Approximate values from a learned model (not calculations):

According to ML-DFT (r2SCAN), CaMgAu2 (space group R-3m) has an incompressibility of 60 GPa.
According to ML-hybrid DFT (HSE06), a chromium atom occupying a tin lattice site (Cr_{Sn}) in SnK₂SSe₂ (space group Cmc2₁) (remark: further charges may be stable) has a transition level ε(0/-) measured from the VBM of 1.46 eV.
At the ML-DFT (r2SCAN) level, the AlGaAs₂(110)–TiGe₂ interface shows an interfacial energy of 1.02 J m-2.
At the ML-r2SCAN+rVV10 with HSE06 band edges level, a lithium atom occupying a beryllium lattice site (Li_{Be}) in BeHg₄Se₅ (space group I4̄) (remark: further charges may be stable) shows a transition level ε(0/-) measured from the VBM of 0.02 eV.
At the ML-DFT (r2SCAN) level, an YLaI₂Br₄(001) slab (space group C2) shows an E_vac − E_VBM of 7.31 eV.
According to ML-r2SCAN+rVV10, a Sb₆H₁₆Ag₂Cl₄As₂(001) slab (space group P2₁/c) (from the bulk band edges) has an E_vac − E_VBM of 5.74 eV.
At the ML-DFT (r2SCAN) level, AlPdHgF₆ (space group P3̄1c) (remark: without LO-TO splitting) shows a highest phonon wavenumber at q = 0 (without LO–TO splitting) of 606 cm⁻¹.
At the ML-r2SCAN+rVV10 level, the 1L SnSe/Hf(0001) interface shows a rigid work of separation of 4.06 J m-2.
According to ML-DFT (r2SCAN), SrPdO3 (space group R-3m) has a G of 45.2 GPa.
At the ML-hybrid DFT (HSE06) level, a silicon atom occupying an arsenic lattice site (Si_{As}) in SbAs₃Te₆ (space group Cm) (remark: further charges may be stable) shows a transition level ε(0/-) measured from the VBM of 0.16 eV.
At the ML-hybrid DFT (HSE06) level, AlLaN₂ (space group P2₁/c) shows an enthalpy of formation of -1.38 eV/atom.
At the ML-DFT (r2SCAN) level, Rh₂Ir₄In₃Ca₃ (space group Pm) shows an enthalpy of formation of -0.45 eV/atom.